Formula  Space group  Theory  Reflectance at 450 nm [%]
Ag2ZrAl  Fm-3m  ML-r²SCAN  42